Predictions of a model fitted to DFT (not first-principles results):

Formula & Symmetry & System & Method & Remark & Result \\
\hline
CdSr7Se8 & F-43m & Li on Sr's site & ML-r2SCAN with HSE06 band edges & further charges may be stable & transition level above valence band (0/-1) 0.77 eV \\
MoSi$_2$(110)–single-layer PtS$_2$ interface & - & - & ML-r2SCAN+rVV10 & - & unrelaxed work of separation 1.28 J/m² \\
Zr$_2$Ir$_6$Sn (3 3 1) surface & Fm$\bar{3}$m, No. 225 & - & ML-DFT-r2SCAN & - & work function 4.50 eV \\
GeTeO$_5$ & C2/c, No. 15 & - & ML-DFT-r2SCAN & - & formation energy -1.26 eV per atom \\
Ta$_2$Fe$_3$ & I4/mmm, No. 139 & - & ML-DFT-r2SCAN & - & plasma frequency 3.83 eV \\
Cd0.6875Mg0.3125Te/Zn0.1875Mg0.8125Te on CdTe(001) & - & - & ML-HSE06 with spin–orbit coupling & this method failed a lab check & hole barrier from the first layer into the second 0.29 eV \\
P63/mmc Li3P(0001) on P63/mmc MoSe2(0001) & - & - & ML-r2SCAN+rVV10 & this method failed a lab check & work of separation 0.41 J/m² \\
Al$_{0.0625}$Ga$_{0.9375}$As$_{0.5}$P$_{0.5}$/Hg$_{0.0625}$Zn$_{0.1875}$Cd$_{0.75}$S heterojunction, pseudomorphic on InP(110) & - & - & ML-HSE06 with spin–orbit coupling & this method failed a lab check & electron barrier from the first layer into the second -0.27 eV \\
Ba4Zn2Al3 & C2/m & - & ML-DFT-r2SCAN & - & plasma frequency 2.35 eV \\
HoAs(100)/tetragonal BaTiO$_3$(100) & - & - & ML-r2SCAN+rVV10 & this method failed a lab check & work of separation 1.38 J/m² \\
R-3m RbSmO2(10-14) on R-3m RbLaSe2(11-20) & - & - & ML-r2SCAN+rVV10 & this method failed a lab check & work of separation 0.62 J/m² \\
Hf2Mn2TcTeO12 & P-1 & - & ML-r2SCAN+U and HSE06 & - & static dielectric constant 19.0 \\
Ba$_2$PbS$_3$ & P$\bar{3}$m1, No. 164 & - & ML-r2SCAN and r2SCAN+rVV10 & - & electronic permittivity 6.09 \\
bilayer CaTaS3 & - & - & ML-r2SCAN+rVV10 & this method failed a lab check & work of separation 0.341 J/m² \\
NaTaO3/LaGaO3 on SrGeO3(001) & - & - & an ML model of a dielectric-dependent hybrid with spin–orbit coupling & this method failed a lab check & hole barrier from the first layer into the second -0.32 eV \\
Ba$_5$V$_4$O$_{15}$ & P$\bar{3}$m1, No. 164 & migration of the Ba vacancy, ion charge: 2, path: the easiest & ML-r2SCAN on a learned potential's paths & - & migration barrier 1.03 eV \\
Ho2O3 & P-3m1 & - & ML-DFT-r2SCAN & without LO-TO splitting & highest zone-center phonon frequency 507 cm⁻¹ \\
Sc$_2$Si$_2$O$_7$ & C2/m, No. 12 & pair of Sc_Si and Si_Sc antisite defects, charge: 0 & ML-DFT-r2SCAN & - & energy to exchange two nearby atoms 3.52 eV \\
monolayer HfSe2 on TiSe2 & - & - & ML-r2SCAN+rVV10 with HSE06 band edges & this method failed a lab check & electron barrier 0.66 eV \\
amorphous Zr86Mg14 oxynitride with 49% N & - & - & ML-r2SCAN with HSE06's shift & a learned potential made the glass; this method failed a lab check & predicted Tauc gap 3.03 eV \\
amorphous titanium zirconium silicon yttrium oxide (Ti$_{0.32}$Zr$_{0.25}$Si$_{0.24}$Y$_{0.19}$O$_{1.905}$) & - & - & ML-r2SCAN with HSE06's shift & a learned potential made the glass; this method failed a lab check & predicted Tauc gap 4.47 eV \\
SnHF & Pnma & - & ML-r2SCAN and r2SCAN+rVV10 & - & static dielectric constant 14.5 \\
ZrRu on Si(111), with segregated Zr & - & - & ML-DFT-r2SCAN & - & interface energy 0.14 J/m² \\
MgCdTe$_2$ & P3m1, No. 156 & point defect Li$_{Mg}$, in the growth environment that most promotes this defect & ML-r2SCAN+rVV10 with HSE06 band edges & further charges may be stable & formation energy with Fermi level in mid gap 0.14 eV \\
K$_3$OI(100)/MoO$_3$(100) & - & - & ML-r2SCAN+rVV10 & this method failed a lab check & work of separation 1.18 J/m² \\
KLaF$_4$ & Pnma, No. 62 & - & ML-DFT-r2SCAN & - & shear modulus 28.8 GPa \\
Rh(111) on an YSi(111) substrate & - & - & ML-r2SCAN+rVV10 & this method failed a lab check & work of separation 4.07 J/m² \\
Ag & Fm$\bar{3}$m, No. 225 & dilute solid solution of magnesium & ML-DFT-r2SCAN & - & heat of solution from its element -0.55 eV \\
Mg5PaN5 & C2/m & - & ML-DFT-r2SCAN & - & formation energy -1.14 eV per atom \\
Sr$_4$ZnO$_5$ & Pca2$_1$, No. 29 & point defect V$_{O}$[0], in the oxygen-rich limit & ML-DFT-r2SCAN & - & formation energy 4.99 eV \\
X1-Lu$_2$SiO$_5$ & - & - & ML-DFT-HSE06 & - & predicted band gap 6.40 eV \\
PtP$_2$(100) contacted by Cu$_3$Au(100) & - & - & ML-r2SCAN+rVV10 with HSE06 band edges & this method failed a lab check & electron barrier 1.06 eV \\